Within ML-r²SCAN, Ag1 Al2 Ca12 Cu3 Ga6 (No. 5) is found to have a formation energy of -0.3 eV per atom. amorphous Al42Hf33Ta19Si6 oxide was studied in ML-r²SCAN (remark: a learned potential made the glass), where its static dielectric constant equals 13. As1 Br4 Na1(010) surface (No. 15) was studied in ML-r2SCAN+rVV10, where its ionization potential equals 6.9 eV. O on S's site in Cu2ZnGeS4 (Amm2) was studied in ML-DD-RSH-CAM (remark: further charges may be stable), where its transition level above valence band (0/-1) equals 2.2 eV. Within ML-r²SCAN, the (0001) surface of Gd12GeO20 (R3) (from the bulk band edges) is found to have an ionization potential of 5.5 eV. Al1 Pd2 Zr2(311) surface (No. 65) was studied in ML-r²SCAN, where its work function equals 4.0 eV. Ba1 Na1 O8 W2 (No. 2) was studied in ML-HSE, where its predicted band gap equals 3.8 eV. Within ML-r2SCAN+rVV10 with HSE06 band edges, a RhTe<sub>2</sub> contact to single-layer MoSSe (Se side down) (remark: this method failed a lab check) is found to have an electron barrier of 1.2 eV. Within ML-r2SCAN+rVV10, the Ni<sub>3</sub>Sn<sub>4</sub> (001)/Cr<sub>5</sub>B<sub>3</sub> (101) interface, lattice match 3 (remark: this method failed a lab check) is found to have a work of separation of 3.4 J/m². A neutral missing Mn atom (v<sub>Mn</sub>) in ordered Mg<sub>1.5</sub>Zn<sub>0.5</sub>Mn (No. 62) (μ_Mn at the Mn-rich limit) was studied in ML-r²SCAN, where its formation energy equals 0.6 eV. ZnCuGa (Imma) was studied in ML-r²SCAN, where its bulk modulus equals 105 GPa. Bi1 F1 O1(001) surface (No. 129) (from the bulk band edges) was studied in ML-r²SCAN, where its ionization potential equals 6.9 eV.